Surrogate-model predictions

At the surrogate HSE level, the beryllium–arsenic complex (Be_Si–As_C) in 4H-SiC shows a binding energy (positive if they attract) (As_C(+1) + Be_Si(0) → As_C–Be_Si(+1)) of 1.41 eV.
At the ML-estimated HSE level, the lithium–vacancy complex (Liᵢ–v_As) in GaAs shows a binding energy (positive if they attract) (v_As(-1) + Li_i(+1) → v_As–Li_i(0)) of 0.77 eV.
According to estimated HSE, the silicon–nitrogen complex (Si_Ce–N_O) in cubic CeO₂ has a binding energy (positive if they attract) (between neutral defects) of 0.57 eV.
According to ML-HSE, the nitrogen–calcium complex (Nᵢ–Ca_Al) in rhombohedral LaAlO₃ has a binding energy (positive if they attract) (Ca_Al(+1) + N_i(+3) → Ca_Al–N_i(+4)) of 0.7 eV.
According to ML-estimated HSE, N on As's site next to Zr on B's site in cubic BAs (F-43m) has a binding energy (positive if they attract) (Fermi level at mid-gap) of 1.06 eV.
At the ML-HSE level, the carbon–beryllium complex (Cᵢ–Be_Ga) in monoclinic Ga₂O₃ shows a binding energy (positive if they attract) (Be_Ga(-1) + C_i(+2) → Be_Ga–C_i(+1)) of 2.04 eV.
At the ML-HSE level, the vacancy–beryllium complex (v_O–Be_Si) in hafnon (HfSiO₄) shows a binding energy (positive if they attract) (Be_Si(0) + v_O(+2) → Be_Si–v_O(+2)) of 2.12 eV.
According to ML-HSE, the rhenium–aluminum complex (Re_Si–Al_Si) in zinc-blende Si₀.₅Ge₀.₅ (F4̄3m) (atomically ordered alloy) has a binding energy (positive if they attract) (Al_Si(-1) + Re_Si(+2) → Al_Si–Re_Si(+1)) of 0.56 eV.
According to ML-estimated HSE, the cadmium–aluminum complex (Cd_Mg–Al_Mg) in MgO has a binding energy (positive if they attract) (Fermi level at the conduction band's bottom) of 0.61 eV.
At the estimated HSE level, the carbon–carbon complex (Cᵢ–C_Ge) in Ge shows a binding energy (positive if they attract) (Fermi level at mid-gap) of 1.49 eV.
At the surrogate HSE level, the iron–boron complex (Fe_Al–B_Al) in AlN shows a binding energy (positive if they attract) (Fermi level at the valence band's top) of -0.09 eV.
According to surrogate HSE, the tungsten–tantalum complex (W_Hf–Ta_Hf) in ferroelectric orthorhombic HfO₂ has a binding energy (positive if they attract) (Fermi level at mid-gap) of 0.05 eV.
According to estimated HSE, the strontium–beryllium complex (Sr_La–Be_La) in hexagonal La₂O₃ has a binding energy (positive if they attract) (Fermi level at mid-gap) of 0.05 eV.
At the ML-predicted HSE level, the zirconium–tantalum complex (Zr_Ca–Ta_Ca) in fluorite CaF₂ shows a binding energy (positive if they attract) (Ta_Ca(-1) + Zr_Ca(0) → Ta_Ca–Zr_Ca(-1)) of 1.2 eV.
At the surrogate HSE level, the tantalum–silver complex (Ta_Ga–Ag_Ga) in GaN shows a binding energy (positive if they attract) (Fermi level at the valence band's top) of 0.2 eV.
At the ML-HSE level, the yttrium–aluminum complex (Y_Ga–Al_Ga) in monoclinic InGaZnO₄ (P2/m) (atomically ordered alloy) shows a binding energy (positive if they attract) (Fermi level at the valence band's top) of 0.1 eV.